Machine-learning estimates, not calculations

{"formula": "R3̄m Bi₂GeTe₄(0001)/Pna2₁ CdP₂(100)", "xc": "ML-r2SCAN+rVV10", "work of separation (WoS) [J/m²]": 0.41}
{"formula": "P6₃/mmc Os(101̄1)/P6₃/mmc PdTe(101̄0)", "xc": "ML-r2SCAN+rVV10", "work of separation (WoS) [J/m²]": 2.72}
{"formula": "Fm3̄m HfO₂(111)/Pnma Ca₂Si(100)", "xc": "ML-r2SCAN+rVV10", "work of separation (WoS) [J/m²]": 0.92}
{"formula": "SrMoO₄(112) covered by Mo(110)", "xc": "ML-r2SCAN+rVV10", "remark": "this method failed a lab check: a work of adhesion's change between two substrates", "interfacial cleavage energy [J/m²]": 1.32}
{"formula": "tetragonal zirconia-type HfO₂(001) covered by Zr(0001)", "xc": "ML-r2SCAN+rVV10", "remark": "this method failed a lab check: a work of adhesion's change between two substrates", "interfacial cleavage energy [J/m²]": 2.42}
{"formula": "P63/mmc PtSb(10-10) on Fm-3m Al(100)", "xc": "ML-r2SCAN+rVV10", "work of separation (WoS) [J/m²]": 1.42}
{"formula": "C2/m TaSb2(20-1) on Fm-3m CsH(110)", "xc": "ML-r2SCAN+rVV10", "remark": "this method failed a lab check: work of separation", "work of separation (WoS) [J/m²]": 0.59}
{"formula": "P-6m2 TaN(10-10) on Fm-3m LaSe(100)", "xc": "ML-r2SCAN+rVV10", "work of separation (WoS) [J/m²]": 1.98}
{"formula": "Pm-3m CsPbBr3(110) on F-43m CdTe(110)", "xc": "ML-r2SCAN+rVV10", "work of separation (WoS) [J/m²]": 0.33}
{"formula": "Cmcm FeAl₆(111)/Im3̄m Na(110)", "xc": "ML-r2SCAN+rVV10", "work of separation (WoS) [J/m²]": 1.04}
{"formula": "NbO(110) covered by Ba(110)", "xc": "ML-r2SCAN+rVV10", "remark": "this method has passed no lab check, and failed one on pairs that react", "interfacial cleavage energy [J/m²]": 1.82}
{"formula": "Pnma ZrPtGe(001)/P6₃/mmc NiAs(101̄1)", "xc": "ML-r2SCAN+rVV10", "work of separation (WoS) [J/m²]": 2.75}